Estimates, from a fitted model

Columns: ML-estimated static dielectric constant; ML-estimated band gap [eV]
lithium chlorate: 5.7 8.09
Ba2PrTaO6: 40.3 4.28
KV3Cu3O11: 10.3 1.79
ZnHfO3: 20.2 5.14
iron monocarbide: 28.3 0.58
Mg4Fe6O13: 13.9 2.04
Ca2ZnMoO6: 27.0 2.73
VGaO4: 10.5 3.03
Na3PSe3: 9.3 2.68
S4Br2O5: 5.3 3.34
GdPTiO6 (Pbcn): 17.4 3.79
NaVCuO4: 9.9 2.00
Ce0.82Sm0.18O1.85: 23.2 3.17
Pb4CeMn3O12: 64 1.98
YGaSe3: 12.5 2.02
CaLiAsS4: 10.6 2.73
Cd2.244Fe0.748O4: 16.5 1.34
Al2NiS4: 9.5 1.55
Sr2Ti(GeO4)2: 20.6 4.34
CaLiAs0.08P0.92O6C2: 6.2 4.82
NaCa8Y3Lu6O22: 18.6 5.70
BeH8Br2O10: 5.1 5.29
Ba2NiBr6 (P-3m1): 9.1 2.91
H3NaIr2O6: 10.9 0.67
LiVCoO4: 10.8 2.14
Sr6Mn2Fe3Sb3O22: 20.0 1.78
NaNi1.05Sn0.95O4: 10.7 1.32
CsTaAs2O8: 13.2 4.17
NdGaS3: 17.5 2.34
Ga1.37Fe0.63O3: 15.4 2.67
Rb0.01Cs0.99Br: 6.6 7.10
PbGeSeO6: 22.8 3.94